# Approximate values from a learned model

* Li2Rh5N10 (P-1): ML-r²SCAN+U Young's modulus (Y) 171 GPa
* Zr₃NiPd₂Zn₂Al (Amm2): ML-r2SCAN Young's modulus (Y) 126 GPa
* NiPd₆Ga intermetallic (P4/mmm): ML-r2SCAN Young's modulus (Y) 128 GPa
* BaAu3GaS4 (Pnna): ML-r²SCAN+rVV10 Young's modulus (Y) 33.0 GPa